Parameter used for KBrO2F2 — ML-estimated formation enthalpy: -1.1 eV/atom
Parameter used for ZrSn (Fm3̄m) — ML-estimated formation enthalpy: -0.63 eV/atom
Parameter used for Ca₂N₃ — ML-estimated formation enthalpy: -0.57 eV/atom
Parameter used for NBr₃ — ML-estimated formation enthalpy: 0.50 eV/atom
Parameter used for HoNiH — ML-estimated formation enthalpy: -0.50 eV/atom
Parameter used for MnZn₂ — ML-estimated formation enthalpy: -0.14 eV/atom
Parameter used for Ag₃Fe₇ — ML-estimated formation enthalpy: 0.24 eV/atom